| Compound | Symmetry | Case | Functional | Remark | Result |
|---|---|---|---|---|---|
| non-crystalline Se0.69Sb0.31 | - | - | ML-r2SCAN with HSE06's shift | a learned potential made the glass; this method failed a lab check | predicted optical band gap Eg from the Tauc plot 1.2 eV |
| CsBa2Cu2NiF12 | Fmm2 | - | ML-r2SCAN+U | - | effective mass of a hole (m*h) 5 mₑ |
| Sr10Hf15Ge2 | Fm-3m | (221) surface | ML-RPBE | - | OH adsorption energy (RPBE) -2.3 eV |
| non-crystalline Te0.92Si0.08 | - | - | ML-r2SCAN+rVV10 | a learned potential made the glass | E_form 0.1 eV/atom |